Surrogate-model predictions

Crystal; Method; Remark; Result
Al (001)/LiTaO₃ (10−10) stack; ML-predicted r2SCAN+rVV10; this method failed a lab check: a work of adhesion's change between two substrates; separation work 1.09 J/m²
TiSi₂ (001) [Cmcm] grown on hexagonal Sr (0001); ML-predicted r2SCAN+rVV10; -; ideal work of separation (W_sep) 1.54 J/m²
monoclinic Ta₂Te₃ (20-1) grown on orthorhombic HfSi₂ (010); ML-predicted r2SCAN+rVV10; -; ideal work of separation (W_sep) 1.31 J/m²
P-3m1 ZrS2(0001) on Fd-3m Ca2Ta2O7(100); ML-predicted r2SCAN+rVV10; -; ideal work of separation (W_sep) 0.46 J/m²
hexagonal WC (10-11) grown on antifluorite Na₂O (110); ML-predicted r2SCAN+rVV10; this method failed a lab check: work of separation; ideal work of separation (W_sep) 1.85 J/m²
CoAl (110)/Li₂O (111) stack; ML-predicted r2SCAN+rVV10; this method failed a lab check: a work of adhesion's change between two substrates; separation work 0.62 J/m²
trigonal Sm₂O₂Se (01-11) grown on trigonal Li₂CeP₂ (10-11); ML-predicted r2SCAN+rVV10; -; ideal work of separation (W_sep) 0.89 J/m²
CsCl-type TiRe (111) grown on rhombohedral Bi₄Te₃ (10-14); ML-predicted r2SCAN+rVV10; this method failed a lab check: work of separation; ideal work of separation (W_sep) 3.02 J/m²
cubic Fe (100) grown on orthorhombic LaLuO₃ (001); ML-predicted r2SCAN+rVV10; this method failed a lab check: work of separation; ideal work of separation (W_sep) 1.6 J/m²
hexagonal MoN (11-20) grown on cubic YB₆ (111); ML-predicted r2SCAN+rVV10; -; ideal work of separation (W_sep) 2.86 J/m²
P42/mnm CrO2(110) on P4/nmm CaHBr(001); ML-predicted r2SCAN+rVV10; this method failed a lab check: work of separation; ideal work of separation (W_sep) 0.4 J/m²
trigonal CaMg₂Bi₂ (10-11) grown on TiO₂ (100) [P4₂/mnm]; ML-predicted r2SCAN+rVV10; -; ideal work of separation (W_sep) 0.84 J/m²
face-centered cubic Al (100) grown on monoclinic TiS₃ (001); ML-predicted r2SCAN+rVV10; this method failed a lab check: work of separation; ideal work of separation (W_sep) 0.76 J/m²
TaN (10-10) [P-6m2] grown on hexagonal InN (10-10); ML-predicted r2SCAN+rVV10; this method failed a lab check: work of separation; ideal work of separation (W_sep) 1.51 J/m²
Pt₃Sn (111)/ZnWO₄ (010) stack; ML-predicted r2SCAN+rVV10; this method failed a lab check: a work of adhesion's change between two substrates; separation work 0.74 J/m²
orthorhombic InS (010) grown on chalcopyrite AgGaTe₂ (110); ML-predicted r2SCAN+rVV10; -; ideal work of separation (W_sep) 0.59 J/m²
Cu3Au-type VIr₃ (111) grown on low-BaSi₂O₅ (100); ML-predicted r2SCAN+rVV10; this method failed a lab check: work of separation; ideal work of separation (W_sep) 0.41 J/m²
tetragonal NbPd₃ (101) grown on orthorhombic ScGe (111); ML-predicted r2SCAN+rVV10; -; ideal work of separation (W_sep) 2.99 J/m²
monoclinic Hf₂Te (001) grown on hexagonal La (0001); ML-predicted r2SCAN+rVV10; -; ideal work of separation (W_sep) 1.63 J/m²
hexagonal LiPd (10-11) grown on orthorhombic BaPdS₂ (110); ML-predicted r2SCAN+rVV10; this method failed a lab check: work of separation; ideal work of separation (W_sep) 1.17 J/m²
CuAu (101)/KCl (110) stack; ML-predicted r2SCAN+rVV10; this method failed a lab check: a work of adhesion's change between two substrates; separation work 0.49 J/m²
tetragonal ZrAl₃ (001) grown on monoclinic TiO (20-1); ML-predicted r2SCAN+rVV10; -; ideal work of separation (W_sep) 2.17 J/m²
inverse perovskite Ti₃InN (100) grown on tetragonal Ta₂Si (101); ML-predicted r2SCAN+rVV10; -; ideal work of separation (W_sep) 3.8 J/m²
cubic CoSi₂ (111) grown on quartz-type AlAsO₄ (0001); ML-predicted r2SCAN+rVV10; this method failed a lab check: work of separation; ideal work of separation (W_sep) 0.91 J/m²
body-centered cubic V (100) grown on tetragonal Pt₂Si (101); ML-predicted r2SCAN+rVV10; -; ideal work of separation (W_sep) 3.88 J/m²
hexagonal Ti (10-10) grown on orthorhombic Ru₂Si (001); ML-predicted r2SCAN+rVV10; -; ideal work of separation (W_sep) 5.4 J/m²
trigonal La₂O₃ (0001) grown on tetragonal NbO₂ (100); ML-predicted r2SCAN+rVV10; -; ideal work of separation (W_sep) 1.94 J/m²
F-43m BN(110) on P2/c Lu2WO6(001); ML-predicted r2SCAN+rVV10; -; ideal work of separation (W_sep) 2.31 J/m²
orthorhombic Bi₂O₂S (021) grown on monoclinic As₂Te₃ (001); ML-predicted r2SCAN+rVV10; -; ideal work of separation (W_sep) 0.43 J/m²
orthorhombic Ca₃SiO (001) grown on tetragonal SnO₂ (110); ML-predicted r2SCAN+rVV10; -; ideal work of separation (W_sep) 2.07 J/m²
cubic Nb₃Al₂C (100) grown on face-centered cubic Al (110); ML-predicted r2SCAN+rVV10; -; ideal work of separation (W_sep) 3.17 J/m²
WC-type ZrTe (11-20) grown on cubic GaP (111)B; ML-predicted r2SCAN+rVV10; this method failed a lab check: work of separation; ideal work of separation (W_sep) 1.8 J/m²